## Imm2 Cu2SnTe3(101) on P-3m1 MgO2H2(0001)
ML-r2SCAN+rVV10 results
remark: this method failed a lab check
work of interfacial separation: 0.21 J/m^2